Estimates for ideal, clean interfaces

crystal	theory	remark	W<sub>sep</sub> [J m⁻²]
hexagonal Ru<sub>7</sub>B<sub>3</sub>(0001) grown on cubic La(111)	estimated r2SCAN+rVV10	-	4.4
B1 NaH(100) grown on hexagonal YCuO<sub>2</sub>(10-10)	estimated r2SCAN+rVV10	-	0.7
monoclinic MoTe<sub>2</sub>(001) grown on orthorhombic AlGaN<sub>2</sub>(110) [wurtzite (10-10)]	estimated r2SCAN+rVV10	this method failed a lab check: work of separation	0.5
Be(0001) bonded to BeAl<sub>2</sub>O<sub>4</sub>(101)	estimated r2SCAN+rVV10	this method failed a lab check: a work of adhesion's change between two substrates	1.2
hexagonal Zr(0001) grown on hexagonal ZrB<sub>2</sub>(10-11)	estimated r2SCAN+rVV10	-	4.3
bct In(110) grown on orthorhombic ScAlN<sub>2</sub>(010) [wurtzite (10-10)]	estimated r2SCAN+rVV10	this method failed a lab check: work of separation	1.4
Pm-3m SrHg(110) on Imma Ca3GeO(121)	estimated r2SCAN+rVV10	this method failed a lab check: work of separation	1
tetragonal La<sub>2</sub>O<sub>2</sub>Te(103) grown on rhombohedral KLaS<sub>2</sub>(10-14)	estimated r2SCAN+rVV10	-	0.9
TiSi<sub>2</sub>(010) [Cmcm] grown on body-centered cubic V(111)	estimated r2SCAN+rVV10	-	5
hexagonal Re(0001) grown on cubic CuCl(111)A	estimated r2SCAN+rVV10	this method failed a lab check: work of separation	2
B32 LiGa(100) grown on cubic AcH<sub>2</sub>(110)	estimated r2SCAN+rVV10	-	1.3
cubic Ir(111) grown on bct In(101)	estimated r2SCAN+rVV10	-	3.3